Estimated by a model fitted to DFT

Q: What does ML-predicted r2SCAN+rVV10 give for Fd-3m ZrMo$_2$ (110) with a P6$_3$/mmc technetium (10-10) overlayer?
A: The interface separation energy is 4.95 J/m2.

Q: What does ML-predicted r2SCAN+rVV10 give for Pm-3m barium stannate (100) with a Fm-3m palladium (100) overlayer (remark: this method failed a lab check: work of separation)?
A: The interface separation energy is 1.8 J/m2.

Task: estimate the ML-predicted r2SCAN+rVV10 result for P4/nmm Ba$_2$OTe (001) with a Fm-3m manganese(II) oxide (100) overlayer.
Answer: interface separation energy 0.58 J/m2

Q: What does ML-predicted r2SCAN+rVV10 give for Pm-3m MgAg(110) on Fm-3m CoSi2(110)?
A: The interface separation energy is 2.33 J/m2.